Read every value below as a machine-learned estimate of what the stated method would give, not as a calculation or measurement. Some random noise has been added.

Estimated HSE06 | the Au adatom and B at a site normally held by Mo in adjacent positions in the monolayer MoSe2 lattice | defect-pair binding energy (all species neutral, positive for attraction) | 2.1 eV
The defect-defect binding energy obtained with estimated HSE06 for one S atom in an interstitial position in the first coordination shell of a single C atom replacing O in wurtzite ZnO (remark: all defects neutral) is about 2.2 eV.
For reference, the estimated HSE06 neutral-state binding energy for In at a site normally held by Al as a nearest neighbour of substitutional C on the O site in θ-Al2O3 is -0.05 eV.
Property: neutral complex binding energy; system: one Co atom in an interstitial position immediately neighbouring one F atom in place of a host O atom in cuprite Cu2O; estimated HSE06 value: about 1.43 eV.
For an extra Fe atom between lattice sites trapped at the Si vacancy in β-Si3N4, we find the estimated HSE06 binding energy (drop in energy from two distant neutral defects to one neutral pair) to be about 9.4 eV.
Property: defect binding energy (pair and separate parts all uncharged, positive means bound); system: monolayer WS2 in which an empty W lattice site has captured one Zr atom adsorbed on the sheet; estimated HSE06 value: 7.8 eV.
For Pt substituting for Cd paired with an interstitial Ti atom at nearest-neighbour distance in zinc-blende CdTe, the binding energy (drop in energy from two distant neutral defects to one neutral pair) at the estimated HSE06 level of theory is 2.41 eV.
Next is the nearest-neighbour pair of Bi substituting for N and the Ni_Ga substitutional defect in wurtzite GaN (remark: all defects neutral), where estimated HSE06 puts the pairwise binding energy at 2.8 eV.
The estimated HSE06 number for the pairing energy (isolated neutral defects minus neutral pair, positive if bound) of substitutional Se on the S site adjacent to substitutional Ti on the Mo site in bulk 2H-MoS2 is 0.26 eV.
System: a single Ni atom replacing Si paired with one H atom in place of a host C atom at nearest-neighbour distance in SiC (P63mc); functional: estimated HSE06; neutral-state binding energy: 3.0 eV.
With estimated HSE06, the binding energy (drop in energy from two distant neutral defects to one neutral pair) for the O_i defect directly beside Si at a site normally held by Zn in wurtzite ZnO is 2.4 eV.
According to estimated HSE06, the binding energy (drop in energy from two distant neutral defects to one neutral pair) for a complex of substitutional Se on the O site and the Ru interstitial at nearest-neighbour separation in ZrSiO4 equals 0.4 eV.
For reference, the estimated HSE06 pair binding energy (neutral charge states, negative if unbound) for the 1NN complex of the Bi_Al substitutional defect with one H atom in an interstitial position in Al2O3 (C2/m) is 1.42 eV.
With estimated HSE06, the neutral-pair binding energy (positive when the pair is more stable than its separate neutral parts) for Cl at an interstitial site and an interstitial N atom in adjacent positions in the WSe2 (P63/mmc) lattice is 0.5 eV.
Estimated HSE06 | an empty O lattice site paired with Pt on the Ti sublattice at nearest-neighbour distance in TiO2 (P42/mnm) | pair binding energy (neutral charge states, negative if unbound) | about 2.30 eV
For the Zn interstitial and substitutional P on the W site in adjacent positions in the bulk 2H-WSe2 lattice (remark: all defects neutral), estimated HSE06 gives the binding energy as 2.34 eV.
System: interstitial N and Se occupying one O site side by side in wurtzite ZnO; functional: estimated HSE06; defect-pair binding energy (all species neutral, positive for attraction): about -0.1 eV.
